These calculated values have been blurred a little, so none is exact

Task: estimate the approximate DFT-HSE06 result for Mg on B's site next to a vacancy of N in BN in F-43m (remark: v_N can rearrange into a lower defect).
Answer: binding energy (positive if they attract) (Fermi level at the valence band's top) 2.93 eV

Q: What does approximate DFT-HSE06 give for the O<sub>i</sub>–O<sub>i</sub> complex in hexagonal La<sub>2</sub>O<sub>3</sub>?
A: The binding energy (positive if they attract) (O_i(-2) + O_i(-2) → O_i–O_i(-4)) is 0.39 eV.

Task: estimate the approximate DFT-HSE06 result for the F<sub>i</sub>–F<sub>i</sub> complex in ZnGaInO<sub>4</sub> in P2/m, monoclinic (an ordered alloy) (remark: F_i can rearrange into a lower defect).
Answer: binding energy (positive if they attract) (F_i(-1) + F_i(-1) → F_i–F_i(-2)) 0.48 eV

Task: estimate the approximate DFT-HSE06 result for the V<sub>O</sub>–V<sub>O</sub> complex in rock-salt MgO.
Answer: binding energy (positive if they attract) (v_O(+1) + v_O(+1) → v_O–v_O(+2)) -0.16 eV

Q: What does approximate DFT-HSE06 give for the Ga<sub>Si</sub>–Sn<sub>Si</sub> complex in low quartz (SiO<sub>2</sub>) (remark: some electrons of Ga_Si–Sn_Si(-2) may be the host's own)?
A: The binding energy (positive if they attract) (Ga_Si(-1) + Sn_Si(-1) → Ga_Si–Sn_Si(-2)) is -1 eV.

Task: estimate the approximate DFT-HSE06 result for Zn on Ga's site next to a vacancy of As in zinc-blende GaAs in F-43m (remark: v_As can rearrange into a lower defect).
Answer: binding energy (positive if they attract) (Zn_Ga(-1) + v_As(+1) → Zn_Ga–v_As(0)) 0.73 eV

Q: What does approximate DFT-HSE06 give for the La<sub>Hf</sub>–Y<sub>Hf</sub> complex in HfO<sub>2</sub> in Pca2<sub>1</sub>, orthorhombic?
A: The binding energy (positive if they attract) (Fermi level at the conduction band's bottom) is -0.15 eV.

Q: What does approximate DFT-HSE06 give for the Sc<sub>Hf</sub>–Ti<sub>Hf</sub> complex in ordered Hf<sub>0.5</sub>Zr<sub>0.5</sub>O<sub>2</sub> in Pc, monoclinic (an ordered alloy) (remark: the host may rearrange around Sc_Hf–Ti_Hf(+2); the host may rearrange around Sc_Hf(+1))?
A: The binding energy (positive if they attract) (Sc_Hf(+1) + Ti_Hf(+1) → Sc_Hf–Ti_Hf(+2)) is 0.32 eV.